# Predictions of a model fitted to DFT for materials that may not exist (not calculations)

We ran ML-r2SCAN+U and HSE06 on BiVMnO₆ in Pbcn and found that its maximum polar-mode LO frequency ω_LO is 868 1/cm.
When CoScN₂ in C2/m is calculated with ML-DFT-r2SCAN, the spin polarisation of the current is -4 %.
When the Ti₂In₂S₇ (111) surface in C2/m is calculated with ML-DFT-r2SCAN, the direction-averaged surface stress (tensile positive) is 0.32 N/m.
When Ag₃AlRbPS₆ in P3₂21 is calculated with ML-DFT-r2SCAN, the magnetization M is 0.000 μ_B/atom.
When C3H10BF4Na in Cc is calculated with ML-r2SCAN+rVV10 shifted to the HSE06 gap, the static refractive index n(0) is 1.432.
We ran ML-r2SCAN+rVV10 on Cu3Au(111) on CaZrO3(001) (orthorhombic perovskite structure) (remark: this method failed a lab check) and found that its work of adhesion (limited to the metal's work of cohesion) is 1.05 J/m².
When AuMg₆Na in P6̄2m is calculated with ML-DFT-r2SCAN, the interband imaginary permittivity ε″ at 5 eV is 1.18.
When Sb(0001) bonded to MnP-type PtSi(111) is calculated with ML-r2SCAN+rVV10 (remark: this method failed a lab check), the wetting angle is 0 °.
When P₂S₃ in P2₁/c is calculated with ML-r2SCAN+rVV10, the estimated ∂E_g/∂(ln V) is 2.42 eV.
When Ag₂LaCa₂Ge₂ in R3̄m is calculated with ML-DFT-r2SCAN, the interband imaginary permittivity ε″ at 0.75 eV is 14.1.
When HfMnK₂S₄ in I4̄2m is calculated with ML-r2SCAN shifted to the HSE06 gap, the direct absorption onset at α = 1 μm⁻¹ is 3.56 eV.
When GaThSi in P6/mmm is calculated with ML-DFT-r2SCAN, the density of states at the Fermi level is 0.361 per eV per atom.
We ran ML-r2SCAN shifted to the HSE06 gap on Mg₂SrO₃ in Pm3̄m and found that its direct absorption onset at α = 1 μm⁻¹ is 5.11 eV.
When Ni₄PrSi₄ in P4₂/n is calculated with ML-DFT-r2SCAN, the longitudinal wave velocity is 6.28 km/s.
We ran ML-r2SCAN+U on CrLaO₃ in C2/c and found that its bulk modulus of elasticity is 181 GPa.
We ran ML-r2SCAN shifted to the HSE06 gap on Y2LiF8 in Immm and found that its direct optical absorption coefficient α at λ = 589 nm is 1.7 per μm.
We ran ML-r2SCAN+U+rVV10 on NiLi₅F₈ in Cc and found that its maximum magnetic moment on an individual atom is 1.26 μ_B.
We ran ML-r2SCAN shifted to the HSE06 gap on Pb₄Na₆RbCsO₁₂ in C2/m and found that its direct absorption onset at α = 10 μm⁻¹ is 3.30 eV.
When Pt(111) on B-ended W2B(001) (CuAl2 structure) is calculated with ML-r2SCAN+rVV10, the interface spacing is 1.57 angstrom.
We ran ML-DFT-r2SCAN on RuMgLaCeO₆ in Pc and found that its elastic stiffness C11 is 255 GPa.
We ran ML-HSE06 + SOC on the Al₀.₃₁₂₅In₀.₆₈₇₅As/In₀.₂₅Al₀.₂₅Ga₀.₅As heterojunction, strained to AlP₀.₁₈₇₅Sb₀.₈₁₂₅ (001) and found that its estimated energy gap of the second layer is 0.66 eV.
We ran ML-r2SCAN+rVV10 with HSE06 band edges on cubic MgCu₂(111) on top of cubic BaSnO₃(100) (remark: this method failed a lab check) and found that its hole Schottky barrier is 3.15 eV.
We ran ML-r2SCAN shifted to the HSE06 gap on AuTlF₄ in Fddd and found that its refractive index at 589 nm is 1.93.
We ran ML-r2SCAN+rVV10 on Y₅AsP₄ in Immm and found that its density of states at the Fermi level is 0.069 per eV per atom.
When Ge₂AlSe₃ in P2₁/m is calculated with ML-r2SCAN+rVV10, the shear wave velocity is 1.82 km/s.
We ran ML-DFT-r2SCAN on Fe5ReNi3 in P-3 and found that its vibrational free energy F_vib at T = 100 K is 34.3 meV per atom.
We ran ML-DFT-r2SCAN on HfAl₂Sr₂O₇ in P2₁ and found that its universal anisotropy factor A_U is 0.193.
When the In₀.₃₁₂₅Al₀.₃₁₂₅Ga₀.₃₇₅As₀.₇₅Sb₀.₂₅/AlAs heterojunction, strained to GaAs (110) is calculated with ML-HSE06 + SOC, the estimated energy gap of the second layer is 1.96 eV.
We ran ML-r2SCAN+rVV10 shifted to the HSE06 gap on AuAgCl₄ in Pbcn and found that its refractive index along the c axis at 589 nm is 2.83.
When LaInZr3 in Imma is calculated with ML-DFT-r2SCAN, the Young's modulus E is 82 GPa.
We ran ML-DFT-r2SCAN on GaRhAg₂ in P6₃/mmc and found that its unscreened Drude plasma energy is 5.74 eV.
When C₁₄H₁₂ClCuN₂O₄ in C2/c is calculated with ML-r2SCAN+rVV10 shifted to the HSE06 gap, the direct absorption onset at α = 10 μm⁻¹ is 3.32 eV.